# Predictions of a model fitted to DFT for possibly hypothetical materials

ML-r2SCAN predicts that Ag8AlGe2 (C2/m) has a root-mean-square Fermi velocity of 9 ×10⁵ m/s.
ML-r2SCAN gives Mo4AlN2Hf (P-6m2) a root-mean-square Fermi velocity of 4.2 ×10⁵ m/s.
ML-r2SCAN predicts that Mn38V8Co2Si2Rh21 (P6_3/mmc) has a root-mean-square Fermi velocity of 2.0 ×10⁵ m/s.
ML-r2SCAN predicts that Sc3FeGa3Si2 (P-62m) has a root-mean-square Fermi velocity of 2.2 ×10⁵ m/s.